Estimates from a network trained on simulations for real and hypothetical materials (not first-principles results).

Ca4Zn3Si3O12S in P-43n, no. 218 by ML-DFT (r2SCAN) -> vibrational free energy at 100 K 72.4 meV/atom
PdFeZnAl in R3m, no. 160 by ML-DFT (r2SCAN) -> Fermi-surface rms average of v_F 3.86 ×10⁵ m/s
Hf2Nb5Co in P4/mmm, no. 123 by ML-DFT (r2SCAN) -> minimum plasma energy ħω_p 3.79 eV
Ca2LaTaO6 in C2/c by ML-DFT (r2SCAN) -> effective mass of the hole polaron 6.9 m_0
La4Sc4Ga4Ir3Pt in F-43m, no. 216 by ML-DFT (r2SCAN) -> g(E_F) 0.688 per eV per atom
Zr2O(VO4)2 in C2/m, no. 12 by ML-DFT (r2SCAN) -> highest longitudinal-optic (LO) polar mode frequency 1069 cm⁻¹
K2Na5CdGaP4 in P2_1/m, no. 11 by ML-r²SCAN+rVV10 shifted to the HSE06 gap -> long-wavelength index of refraction 2.58
Ca7ZnPb3F22 in P-1, no. 2 by ML-r²SCAN+rVV10 shifted to the HSE06 gap -> 589 nm refractive index 1.63